# Predictions of a model fitted to DFT for possibly hypothetical materials (not first-principles results)

According to ML-r2SCAN+rVV10, AlSn2Sb (space group I-42d) has a SOC-corrected formation energy of 0.00 eV per atom.

According to ML-r2SCAN, Ti6TaPd9 (space group P4/nmm) has a SOC-corrected formation energy of -0.56 eV per atom.

According to ML-r2SCAN+rVV10, RbKTl2I4 (space group P2/m) has a SOC-corrected formation energy of -1.13 eV per atom.

According to ML-r2SCAN+rVV10, K5Ca3Cl12 (space group P-62m) has a SOC-corrected formation energy of -2.41 eV per atom.

At the ML-r2SCAN level, Au5Zn (space group Cmmm) shows a SOC-corrected formation energy of -0.09 eV per atom.

At the ML-r2SCAN level, MnZn3O4 (space group Pmn21) shows a SOC-corrected formation energy of -1.75 eV per atom.

According to ML-r2SCAN+U, BaLaCoO4 (space group Cm) has a SOC-corrected formation energy of -2.67 eV per atom.

According to ML-r2SCAN, CrCu4SO8 (space group P21) has a SOC-corrected formation energy of -1.15 eV per atom.

According to ML-r2SCAN, Y3Ni4Sn4 (space group P3) has a SOC-corrected formation energy of -0.59 eV per atom.

At the ML-r2SCAN level, Ti4Mn3CrNiPt3 (space group P63/mmc) shows a SOC-corrected formation energy of -0.58 eV per atom.

At the ML-r2SCAN level, ScCrB3 (space group Cmcm) shows a SOC-corrected formation energy of -0.69 eV per atom.

At the ML-r2SCAN level, Sr4Ir3NbN12 (space group P63) shows a SOC-corrected formation energy of -0.48 eV per atom.